Approximate values: calculated results with some random noise added.

Note on Sb on Sn's site next to a vacancy of O in rutile SnO2 (P42/mnm): E_bind for EF at midgap (isolated defects minus complex) with approximate DFT-HSE06 is about -1.26 eV.
The approximate DFT-r2SCAN prediction for the E(0/-2) - E_VBM of Sb on Ge's site next to a vacancy of Ge in rutile GeO2 (P42/mnm) (remark: the host may rearrange around Sb_Ge–v_Ge(0)) is 0.2 eV.
For monolayer BiOBr on Sc(0001), approximate r²SCAN+rVV10 gives the work of adhesion W_adh for rigid separation as 1.4 J m-2.
Note that the approximate r²SCAN with HSE06 band edges Schottky barrier Φp for the Ti3Pt–ZnTe (001) interface (remark: this method failed its lab check) is about 0.69 eV.
Approximate DFT-r2SCAN predicts the minimum energy found with respect to the nearest pair for charge -3 and defect–defect distance 4.54 Å for the Mg–Sc complex (Mg_Hf–Sc_Hf) in monoclinic HfO2 (P21/c) to be -0.06 eV.
With exchange and correlation described by approximate r²SCAN (VASP, on a learned potential's structure, coarse mesh), the per-defect segregation energy for the Ru (10-11) GB with interstitial C (site 1, 2× supercell) is about -0.45 eV.
For reference, the approximate r²SCAN with HSE06 band edges Schottky barrier Φp for the Bi–CdS (000-1) interface (remark: this method failed a lab check: a barrier's change between two contacts on one III–V crystal; this method failed a lab check: a barrier's change between two nitrides or other such compounds on Si or Ge) is 1.81 eV.
Checked the approximate DFT-HSE06 metastable E_CBM - E(-1/-2) for S on O's site next to interstitial O in α-quartz SiO2 (P3221) and got 3.02 eV.
We consider N in Cu at 500 K, for which the approximate DFT-r2SCAN E_seg,min is about -0.80 eV.
The ΔE for solute transfer (bulk GaAs → bulk In0.25Ga0.75As) for Sn in place of Ga or In at the interface of In0.25Ga0.75As on GaAs(001) (1.56×10¹⁴ per cm²), according to approximate DFT-HSE06, is about -0.2 eV.
The approximate HSE06 with spin–orbit coupling functional places the valence band lineup (Al0.1875Ga0.8125As0.9375Sb0.0625 measured from GaAs) for Al0.1875Ga0.8125As0.9375Sb0.0625/GaAs, pseudomorphic on GaAs(110) at 0.01 eV.
This section concerns In0.3125Al0.4375Ga0.25N/InGaN (18.75% In), pseudomorphic on ZnO(0001) (remark: this method failed a lab check: barrier for holes), whose valence band lineup (In0.3125Al0.4375Ga0.25N measured from In0.1875Ga0.8125N) in approximate HSE06 with spin–orbit coupling is about 0.18 eV.
In approximate DFT-r2SCAN, the migration energy (Em) for three-dimensional transport associated with diffusion of interstitial F in fcc Ag (Fm-3m) is about 0.52 eV.
According to approximate DFT-HSE06, the Em in the (1 1 1) plane for diffusion of interstitial P in fluorite-type CaF2 (Fm-3m, -1 charge state) equals about 0.27 eV.
With approximate DFT-HSE06, the energy difference, bulk interstitial in GaP minus principal interface site for Li as an interstitial at the interface of GaP on Si(001) (1.69×10¹⁴ per cm²) is about 0.41 eV.
